Predictions of a model fitted to DFT for materials that may not exist (not calculations)

| Formula | Symmetry | Case | Functional | Result |
|---|---|---|---|---|
| MgHgTeMoPt2O12 | P1 | (100) slab | ML-RPBE | RPBE adsorption energy of H -1.5 eV |
| Ce2NiRu | P21/c | (001) slab | ML-RPBE | RPBE adsorption energy of N -1.2 eV |
| Cu3SnBi5 | P31m | (0001) slab | an ML model of the study of adsorption in HSE06 (starting from r²SCAN's structures) | Ead of H using HSE06 0.4 eV |
| ordered NiGa0.5Al0.5 | Fm-3m | (110) slab | ML-r2SCAN | DFT-r2SCAN CO adsorption energy -1.4 eV |
| SrAg4Bi | F-43m | (100) slab | ML-RPBE | RPBE-calculated adsorption energy E_ads for CO -0.4 eV |
| PdIrSn2 | P-3m1 | (11-20) slab | ML-RPBE | RPBE adsorption energy of H -0.4 eV |
| Sc2Ni4CuGe3 | P4mm | (103) surface | ML-RPBE | RPBE-calculated adsorption energy E_ads for OH -1.0 eV |
| PdCu3Ni | Pm-3m | (110) surface | ML-r2SCAN | H adsorption energy (r2SCAN) -0.6 eV |
| cadmium aluminum sulfide (CdAl2S4) | Fd-3m | (310) slab | ML-r2SCAN | Cl adsorption energy (r2SCAN) -0.6 eV |
| ScRh2C2 | Fddd | (111) slab | ML-r2SCAN | H adsorption energy (r2SCAN) -0.7 eV |
| NdCu3Ga4O12 | Im-3 | (111) slab | ML-r2SCAN | O adsorption energy (r2SCAN) 2.7 eV |
| Fe5Al2Ge | I4/mmm | (114) surface | an ML model of the study of adsorption in HSE06 (starting from r²SCAN's structures) | Ead of Cl using HSE06 -1.4 eV |